Within ML-r2SCAN, glassy Si26.2Al5B4.2O61.4N3.2 (remark: a learned potential made the glass) is found to have an εs of 4.2.
the interface between Ag3Sb and SiGe(001) was studied in ML-r2SCAN, where its specific interface energy γi equals 0.6 J/m2.